* rhombohedral Cd8Ga8P8OS7 (R32, No. 155), lithium incorporated on the cadmium sublattice (Li_Cd): ML-r²SCAN with HSE06 band edges (remark: further charges may be stable) transition level above valence band (0/-1) 0.5 eV
* orthorhombic La2SiO5 (Pnnm, No. 58), gallium incorporated on the silicon sublattice (Ga_Si): ML-HSE06 (remark: further charges may be stable) transition level above valence band (0/-1) 0.9 eV
* Na2Se (Fm-3m), C on Se's site: ML-r²SCAN+rVV10 with HSE06 band edges (remark: further charges may be stable) transition level above valence band (0/-1) 2.7 eV
* monoclinic BiSbTe3 (P2/m, No. 10), tin incorporated on the antimony sublattice (Sn_Sb): ML-HSE06 (remark: further charges may be stable) transition level above valence band (0/-1) 0.0 eV
* double perovskite Sr2CaWO6 (P21/c, No. 14), iron incorporated on the calcium sublattice (Fe_Ca): ML-r²SCAN with HSE06 band edges (remark: further charges may be stable) transition level above valence band (0/-1) 4.3 eV
* monoclinic Zn3TeS2 (Cc, No. 9), phosphorus incorporated on the sulfur sublattice (P_S): ML-HSE06 (remark: further charges may be stable) transition level above valence band (0/-1) 0.3 eV
* Y2CdS4 (Fd-3m), S on Cd's site: ML-r²SCAN+rVV10 with HSE06 band edges (remark: further charges may be stable) transition level above valence band (0/-1) 1.4 eV
* BAs (P63mc), Se on As's site: ML-HSE06 (remark: further charges may be stable) transition level above valence band (0/-1) 1.8 eV
* orthorhombic SiS2 (Ibam, No. 72), aluminum incorporated on the silicon sublattice (Al_Si): ML-DD-RSH-CAM (remark: further charges may be stable) transition level above valence band (0/-1) 1.2 eV
* NdMoO4Br (P-1), La on Mo's site: ML-HSE06 (remark: further charges may be stable; 4f levels left out) transition level above valence band (0/-1) 1.0 eV
* tetragonal Al2TeS2 (I41md, No. 109), vacancy on the sulfur sublattice (V_S): ML-HSE06 (remark: further charges may be stable) transition level above valence band (0/-1) 2.7 eV
* orthorhombic strontium zinc hafnium selenide (Sr2ZnHfSe5) (Cmc21, No. 36), vacancy on the hafnium sublattice (V_Hf): ML-HSE06 (remark: further charges may be stable) transition level above valence band (0/-1) 0.7 eV
* hexagonal OAl2P2 (P63/mmc, No. 194), silicon incorporated on the phosphorus sublattice (Si_P): ML-HSE06 (remark: further charges may be stable) transition level above valence band (0/-1) 0.5 eV
* trigonal ordered MgAl0.25Ga0.75GeN3 (P3m1, No. 156), antimony incorporated on the germanium sublattice (Sb_Ge): ML-r²SCAN with HSE06 band edges (remark: further charges may be stable) transition level above valence band (0/-1) 2.6 eV
* ZnBe2Se3 (Fdd2), O on Zn's site: ML-HSE06 (remark: further charges may be stable) transition level above valence band (0/-1) 1.4 eV
* Sr4TiN4 (P-1), interstitial N: ML-HSE06 (remark: further charges may be stable) transition level above valence band (0/-1) 1.4 eV